formula, space group, case, theory, remark, result
Cr₄N₅, No. 187, (202̄1) slab, ML-r²SCAN, -, surface energy 2.25 J/m2
Ca3BiAs, Pmmn, at 300 K, ML-r2SCAN+rVV10, -, isotopically pure lattice thermal conductivity 1.15 W/(m K)
In0.75Ga0.25As/Al0.125Ga0.875As0.3125Sb0.6875 on In0.0625Al0.9375As(110), -, -, ML-HSE06 + spin-orbit coupling, this method failed a lab check, hole barrier from the first layer into the second -0.48 eV
Cl₄KSc, No. 60, -, ML-r2SCAN+rVV10, -, formation energy -2.47 eV/atom
calcium titanium oxide, No. 62, -, ML-DD-r2SCANH with spin-orbit coupling, -, estimated band gap 4.41 eV
amorphous Hf58Y25Mg17 oxynitride with 31% N, -, -, ML-r²SCAN, a learned potential made the glass, static dielectric constant 20.6
MoNaO₆V, No. 8, (010) slab, an ML model of the study of adsorption in HSE06+D4 (starting from r2SCAN's structures), -, adsorption energy of OH by HSE06+D4 1.67 eV
"interface of BaₓPb₁₋ₓSnO₃ (x = 0.5) with SrHfₓSn₁₋ₓO₃ (x = 0.25), coherently strained to (001)-oriented Ba₀.₅Pb₀.₅SnO₃", -, -, an ML model of a dielectric-dependent hybrid + spin-orbit coupling, this method failed a lab check, hole barrier from the first layer into the second 0.49 eV
ordered Sc₁.₅In₀.₅Ti₃N₆, No. 194, -, ML-r²SCAN, -, estimated band gap 0.12 eV
Pm-3m Ca3PN(110) on F-43m ZnTe(110), -, -, ML-r2SCAN+rVV10, this method failed a lab check, work of separation 0.87 J/m²
F₆GaPt, No. 35, -, ML-HSE, -, electronic permittivity 2.76
"melt-quenched amorphous SiO₂–HfO₂–CaO (83 mol% SiO₂, 15 mol% HfO₂, 2 mol% CaO)", -, -, ML-r²SCAN, a learned potential made the glass, static dielectric constant 5.08
WZn₃, No. 71, (011) slab, ML-r²SCAN, -, work function 4.37 eV
FeH2P3O10, P21/c, -, ML-r2SCAN and HSE06, -, static dielectric constant 6.15
Al₂La₃O₁₅P₅, No. 150, -, ML-evGW0, -, estimated band gap 6.29 eV
Li(110)/SiO₂(100) (rutile structure) interface, -, -, ML-r2SCAN+rVV10, this method failed a lab check, work of separation 0.61 J/m²